According to ML-r²SCAN+rVV10, BaSe₂ [R3m, #160] has an A^U of 2.26.

At the ML-r²SCAN+rVV10 shifted to the HSE06 gap level, Y₂BaTe₄ [Cmcm, #63] shows a direct optical absorption onset E_onset at 10 μm⁻¹ of 2.60 eV.

At the ML-r²SCAN+rVV10 level, amorphous Si₂₉.₂₅B₆.₅₈Al₀.₇₃O₅₁.₃₉N₁₂.₀₅ (remark: a learned potential made the glass) shows a mean cation coordination number of 3.77.

According to ML-r2SCAN, Sc4As3P3Ir7 [C2/m] has an atomisation energy per atom including spin-orbit effects of 5.55 eV/atom.

At the ML-r²SCAN + spin-orbit coupling level, Be2GeO4 [R-3] shows a coefficient α of the linear-in-k spin splitting in the conduction band of 0.0000 eV Å.

According to ML-r2SCAN, Pt₂PdRh₈ [C2/m, #12] has an electronic density of states at the Fermi level N(EF) of 1.42 per eV per atom.

According to ML-r2SCAN, In₄Nb₂LaSr [Pmma, #51] has a D(EF) with spin-orbit interaction of 0.555 per eV per atom.

At the ML-r²SCAN and r²SCAN+rVV10 level, BiBa₄SbO [P4̄3n, #218] shows a normal-incidence reflectance below the band gap of 0.247.

At the ML-r2SCAN level, AlZr₂Y [C2/m, #12] shows an imaginary dielectric function ε2 (interband only) at 1.25 eV of 34.0.

At the ML-HSE06 + spin-orbit coupling level, In0.1875Ga0.8125Sb/InSb on AlSb(001) shows a predicted bandgap of the second layer of 0.131 eV.

At the ML-r2SCAN level, NbTa₂GdO₉ [P1̄, #2] shows a C11 of 253 GPa.

According to ML-r2SCAN, NiCoAl₃ [I4/m, #87] has a DOS-weighted average phonon frequency ωav of 253 cm⁻¹.

According to ML-r²SCAN+U shifted to the HSE06 gap, BaTlPF₆ [P3m1, #156] has a long-wavelength birefringence of 0.038.

According to ML-r²SCAN+U, Ni5Cr2O2(PO4)4 [C2] has an electron DOS mass mde of 8.4 mₑ.

At the ML-r²SCAN+rVV10 shifted to the HSE06 gap level, C₁₄H₃₄PdN₄O₁₈S₂ [P1̄, #2] shows a long-wavelength birefringence of 0.172.

According to ML-r2SCAN, Sr2Sc12Sb10Ir3 [P63/mmc] has an electronic density of states at the Fermi level N(EF) of 0.370 per eV per atom.